At the ML-r²SCAN+rVV10 and r²SCAN level, trigonal Ba1 Bi1 Mg2 Sb1 (space group #156) shows a piezoelectric stress coefficient e$_{33}$ maximized over crystal orientation of 0.0 C m⁻².
At the ML-r²SCAN+U and HSE06 level, cubic Ni$_{3}$B$_{7}$O$_{13}$Cl boracite shows a piezoelectric stress coefficient e$_{33}$ maximized over crystal orientation of 2.1 C m⁻².
According to ML-DFT (r2SCAN), trigonal Ca1 Mg1 O2 (space group #152) has a piezoelectric stress coefficient e$_{33}$ maximized over crystal orientation of 1.0 C m⁻².
According to ML-r²SCAN+rVV10 and r²SCAN, cubic ordered In$_{0.75}$Al$_{0.25}$P (space group #215) has a piezoelectric stress coefficient e$_{33}$ maximized over crystal orientation of 0.0 C m⁻².
At the ML-r²SCAN+rVV10 and r²SCAN level, monoclinic Ag2 Hg1 Se3 Si1 Te1 (space group #8) shows a piezoelectric stress coefficient e$_{33}$ maximized over crystal orientation of 0.5 C m⁻².
According to ML-r²SCAN+U and HSE06, MnSiTeO6 (space group P312) has a piezoelectric stress coefficient e$_{33}$ maximized over crystal orientation of 0.1 C m⁻².
At the ML-r²SCAN+rVV10 and r²SCAN level, TeS (space group C2) shows a piezoelectric stress coefficient e$_{33}$ maximized over crystal orientation of 1.4 C m⁻².
According to ML-r²SCAN+U and HSE06, triclinic molybdenum oxide trifluoride (space group #1) has a piezoelectric stress coefficient e$_{33}$ maximized over crystal orientation of 2.9 C m⁻².
At the ML-DFT (r2SCAN) level, trigonal O8 Pb3 Si1 (space group #154) shows a piezoelectric stress coefficient e$_{33}$ maximized over crystal orientation of 0.5 C m⁻².
According to ML-DFT (r2SCAN), ZnIn2SiAs4 (space group I-42m) has a piezoelectric stress coefficient e$_{33}$ maximized over crystal orientation of 0.1 C m⁻².
According to ML-r²SCAN+U and HSE06, monoclinic Lu1 Mg1 Na1 O6 W1 (space group #4) has a piezoelectric stress coefficient e$_{33}$ maximized over crystal orientation of 0.8 C m⁻².
According to ML-DFT (r2SCAN), monoclinic seleninyl difluoride (space group #4) has a piezoelectric stress coefficient e$_{33}$ maximized over crystal orientation of 0.3 C m⁻².
According to ML-r²SCAN+U and HSE06, tetragonal As2 Co1 O8 Y1 (space group #119) has a piezoelectric stress coefficient e$_{33}$ maximized over crystal orientation of 0.6 C m⁻².
According to ML-DFT (r2SCAN), monoclinic As1 K1 S2 (space group #9) has a piezoelectric stress coefficient e$_{33}$ maximized over crystal orientation of 0.2 C m⁻².
According to ML-r²SCAN+rVV10 and r²SCAN, orthorhombic Ba2 Mg1 N1 P1 (space group #36) has a piezoelectric stress coefficient e$_{33}$ maximized over crystal orientation of 0.6 C m⁻².
According to ML-DFT (r2SCAN), tetragonal Cr1 O5 P1 Sn1 (space group #92) has a piezoelectric stress coefficient e$_{33}$ maximized over crystal orientation of 0.1 C m⁻².
According to ML-r²SCAN+rVV10 and r²SCAN, orthorhombic In1 Pr1 Sr2 Te5 (space group #36) has a piezoelectric stress coefficient e$_{33}$ maximized over crystal orientation of 0.3 C m⁻².
According to ML-r²SCAN+rVV10 and r²SCAN, rhombohedral S15 Sb1 Sc1 Se3 Sn9 (space group #160) has a piezoelectric stress coefficient e$_{33}$ maximized over crystal orientation of 0.4 C m⁻².
At the ML-DFT (r2SCAN) level, tetragonal lithium magnesium orthophosphate (space group #82) shows a piezoelectric stress coefficient e$_{33}$ maximized over crystal orientation of 0.3 C m⁻².
At the ML-DFT (r2SCAN) level, triclinic Ge1 In2 O9 Sr1 Te1 (space group #1) shows a piezoelectric stress coefficient e$_{33}$ maximized over crystal orientation of 0.9 C m⁻².
At the ML-r²SCAN+rVV10 and r²SCAN level, monoclinic Ga1 In2 Na3 Se6 (space group #5) shows a piezoelectric stress coefficient e$_{33}$ maximized over crystal orientation of 0.3 C m⁻².
According to ML-r²SCAN+rVV10 and r²SCAN, BeGaAsTe (space group P21) has a piezoelectric stress coefficient e$_{33}$ maximized over crystal orientation of 0.2 C m⁻².
At the ML-DFT (r2SCAN) level, tetragonal Ga3 N4 Y1 (space group #121) shows a piezoelectric stress coefficient e$_{33}$ maximized over crystal orientation of 1.0 C m⁻².
According to ML-DFT (r2SCAN), MgIn2SiN4 (space group I-42m) has a piezoelectric stress coefficient e$_{33}$ maximized over crystal orientation of 0.8 C m⁻².